These calculated values have been blurred a little, so none is exact

approximate HSE06 run on θ-Al2O3, Mg on interstitial sites in the +2 charge state finished: long-range migration barrier (along [0 1 0]) = 0.22 eV
approximate HSE06 run on CdTe, interstitial Hf atoms [+4], zinc-blende finished: rate-limiting migration barrier (in all three dimensions) = 2.1 eV